Learned estimates of DFT results for materials that may not exist (not calculations):

When the (11-20) surface of Ti6N in P-31c is calculated with ML-r²SCAN, the E_surf is 2.3 J m⁻². When the Y2MgNb3Al6Au6 (010) surface in Pmc21 is calculated with ML-r²SCAN, the E_surf is 1.5 J m⁻². When the (100) face of thallium magnesium neptunium sulfide (Tl2MgNpS4) in C2/c is calculated with ML-r²SCAN+rVV10, the E_surf is 0.4 J m⁻². We ran ML-r²SCAN on the (110) face of Ti-V-In-Pd compound Ti3V2In6Pd3 in P4/mmm and found that its E_surf is 1.2 J m⁻².